# A fitted model's guesses for known or invented materials (not calculations)

Crystal; Symmetry; Case; Method; Remark; Result
amorphous Ti81Sb19 oxynitride with 28% N; -; -; ML-r2SCAN; a learned potential made the glass; E_form -2.00 eV per atom
Fm3̄m LaTe(100) on R3̄m B₆P(101̄1); -; -; ML-r²SCAN+rVV10; this method failed a lab check; separation work 1.96 J/m²
Fm3̄m TaC(100) contact on Fm3̄m MgO(100), lattice match 2; -; -; ML-r²SCAN+rVV10 with HSE06 band edges; this method failed a lab check; electron barrier height 3.09 eV
MgTe; F-43m; Li on Mg's site; ML-r²SCAN+rVV10 with HSE06 band edges; further charges may be stable; acceptor level (0/-) above Ev 0.79 eV
monolayer MoSe₂ supported on Zn(0001); -; -; ML-r²SCAN+rVV10; -; unrelaxed separation energy per unit area 0.46 J/m²
Mn3B4Fe2O12; C2/m; -; ML-r²SCAN+U; -; hole mass 5.6 m_0
In₂MoSbO₈; Cmmm; -; ML-r²SCAN+U; -; hole mass 4.2 m_0
Si₀.₅₈Al₀.₄₂O₀.₈₄N₀.₆₃ glass; -; -; ML-r²SCAN+rVV10; a learned potential made the glass; E_form -2.17 eV per atom
Zr₂CSb₂; P3̄m1; -; ML-r2SCAN; -; rigidity modulus 22.9 GPa
Li₃₄TaTiV₇O₃₅; P1; -; ML-r²SCAN+U; -; rigidity modulus 62 GPa
TiO₂-Y₂O₃-SiO₂ glass (molar ratio 47.3:21.2:31.5); -; -; ML-r²SCAN+rVV10; a learned potential made the glass; E_form -3.44 eV per atom
Rb3Ba3Hf2P5O21; P2/m; (111) surface, from the bulk band edges; ML-HSE06; -; ionization potential (IP) 6.68 eV
Ta₂O₅-Ga₂O₃ glass (molar ratio 57:43); -; -; ML-r²SCAN+rVV10; a learned potential made the glass; modulus of elasticity 88 GPa
TiO₂-Ta₂O₅ glass (molar ratio 76.5:23.5); -; -; ML-r²SCAN+rVV10; a learned potential made the glass; modulus of elasticity 106 GPa
Al₀.₃₇₅In₀.₆₂₅As/Mg₀.₈₇₅Hg₀.₁₂₅Se heterostructure (substrate: GaAs₀.₇₅Sb₀.₂₅(001)); -; -; ML-HSE06 + SOC; this method failed a lab check; conduction band offset of the second layer with respect to the first layer 0.13 eV
Zn5Fe4Sb5Rh6; C2/m; -; ML-r²SCAN+rVV10; -; rigidity modulus 45.0 GPa
RaMnO₂Se; P3c1; -; ML-r2SCAN; -; hole mass 1.62 m_0
Zn₃Ag₂B₆Se₁₃; I4̄; at 300 K; ML-r2SCAN; -; lattice thermal conductivity κ_pure of isotopically pure material 2.53 W/(m·K)
amorphous Si53Sc47 oxynitride with 11% N; -; -; ML-HSE06; a learned potential made the glass; estimated electronic gap counting tail states 4.71 eV
Cu3AgP8; Pc; -; ML-r2SCAN; -; bulk modulus K 87 GPa
Mg2PN3; Imm2; temperature: 300; ML-r2SCAN; -; isotopically pure average lattice thermal conductivity at 300 K (r2SCAN, BTE) 51 W/(m·K)
Sr₄LaMoN₄; Pmmm; neutral nitrogen-site vacancy, N-rich; ML-r2SCAN; -; E_form 2.83 eV
Sr₆HfSe₈ (100) surface; Fm3̄m; -; ML-r2SCAN; -; surface energy per unit area 0.40 J/m²
YFe3In2; Cmmm; (201) surface; ML-r2SCAN; -; surface energy per unit area 1.28 J/m²
Ca₂YGaS₅; Cmc2₁; -; ML-r²SCAN+rVV10; -; hole mass 1.23 m_0
Bi(SO4)(OH); P21/c; (100) surface, from the bulk band edges; ML-HSE06; -; ionization potential (IP) 8.26 eV
NdCr₂VTe₆ (21̄1̄2) surface; P3̄1m; -; ML-r2SCAN; -; E_vac − EF 4.86 eV
Y₂O₃-Al₂O₃-SiO₂-TiO₂ glass (molar ratio 35.8:30.8:25:8.3); -; -; ML-r2SCAN; a learned potential made the glass; estimated electronic gap counting tail states 3.72 eV
K₄C₉S₉; P1̄; -; ML-r2SCAN; -; hole mass 5.4 m_0
ZnBe₂O₃ (010) surface; Cc; from the bulk band edges; ML-HSE06; -; ionization potential (IP) 7.46 eV
C10H8I2N2Zn; C2/c; -; ML-r²SCAN+rVV10; -; bulk modulus K 12.2 GPa
P6₃/mmc Ti(0001) contact on Fm3̄m CaO(100); -; -; ML-r²SCAN+rVV10 with HSE06 band edges; this method failed a lab check; electron barrier height 0.76 eV